Rough figures, taken from calculations and perturbed at random

At the approximate HSE06 level, an extra N atom between lattice sites in the first coordination shell of the Ga-on-Al substitution in wurtzite AlN (P63mc) shows a (+3/+2) level measured from the valence band maximum of 0.27 eV.